Machine-learning estimates.

Calculations on Li5Cd4Al2VS12 in Pm with ML-r2SCAN, quasi-harmonic to first order yield an average linear CTE at 300 K (r2SCAN) of 10.7 ppm/°C.
With ML-r2SCAN meta-GGA, we obtain for CrTiP in Pnma an average linear thermal expansivity at T = 300 K of 9.3 ppm/°C.